Compound; Method; Remark; E [GPa]
melt-quenched amorphous aluminum-antimony-tellurium (21 at.% Al, 48 at.% Sb and 31 at.% Te); ML-r2SCAN+rVV10; a learned potential made the glass; 33.1